Estimated by a model fitted to DFT

According to ML-estimated r2SCAN+rVV10, F-43m ZnSe(100) on Pm-3m SrZrO3(100) has a work of separation of 1.18 J/m². At the ML-estimated r2SCAN+rVV10 level, Ba(110) in contact with Ti2N(110) (remark: this method has passed no lab check, and failed one on pairs that react) shows a work of separation of 1.69 J/m².